# Approximate values from a learned model for materials that may not exist (not calculations)

## CaGeN2 (I-42d), neutral Ca vacancy, Ca-rich
ML-DFT (r2SCAN) results
formation energy: 6.2 eV

## GaNU<sub>2</sub> (P6<sub>3</sub>/mmc), (10-10) surface
ML-DFT-PBEsol results
work function: 3.3 eV

## orthorhombic Sb<sub>2</sub>S<sub>3</sub> (100) on an orthorhombic PdP<sub>2</sub>O<sub>6</sub> (210) substrate
ML-r²SCAN+rVV10 with HSE06 band edges results
valence offset (film less substrate): 1.1 eV

## Pd<sub>2</sub>Zn<sub>13</sub> (P-1)
ML-DFT (r2SCAN) results
shear modulus: 38 GPa

## 1L PtS<sub>2</sub>/Re (0001) interface
ML-r²SCAN+rVV10 with HSE06 band edges results
remark: this method failed a lab check
electron barrier: 1.2 eV

## GaAs (001) with a Ti<sub>2</sub>Ga overlayer
ML-DFT (r2SCAN) results
interface energy: 0.4 J/m²

## SnSe2 (P-3m1), Ho on Sn's site
ML-hybrid DFT (HSE06) results
remark: further charges may be stable; 4f levels left out
transition level above valence band (+1/0): 0.2 eV

## AlMn<sub>3</sub>P<sub>2</sub>S<sub>7</sub>Se<sub>3</sub>Tl (P-1), carbon on the sulfur site (CS)
ML-r²SCAN with HSE06 band edges results
remark: further charges may be stable
transition level above valence band (0/-1): 1.0 eV

## MoMn5 (F-43m)
ML-DFT (r2SCAN) results
plasma frequency: 1.8 eV

## (ZrO<sub>2</sub>)<sub>0.5</sub>(HfO<sub>2</sub>)<sub>0.458</sub>(Al<sub>2</sub>O<sub>3</sub>)<sub>0.042</sub> glass
ML-r²SCAN+rVV10 results
remark: a learned potential made the glass
Young's modulus: 144 GPa

## YDS (C2/m), iodine on the oxygen site (IO)
ML-hybrid DFT (HSE06) results
remark: further charges may be stable
transition level above valence band (+1/0): 5.1 eV

## monolayer HfSe2 on HfN(100)
ML-r²SCAN+rVV10 results
unrelaxed work of separation: 1.6 J/m²

## MgSb<sub>2</sub>Te<sub>2</sub> (R-3m)
ML-r²SCAN+rVV10 results
plasma frequency: 1.7 eV

## Mo<sub>3</sub>Ti<sub>3</sub>V<sub>2</sub> (Amm2)
ML-DFT (r2SCAN) results
plasma frequency: 4.0 eV

## Ca<sub>3</sub>Fe<sub>2</sub>O<sub>12</sub>TiVZr (P2<sub>1</sub>)
ML-DFT (r2SCAN) results
remark: without LO-TO splitting
highest zone-center phonon frequency: 777 cm⁻¹

## MnS<sub>9</sub>Sn<sub>2</sub>Sr<sub>3</sub> (P-3m1)
ML-r²SCAN+U results
bulk modulus: 66 GPa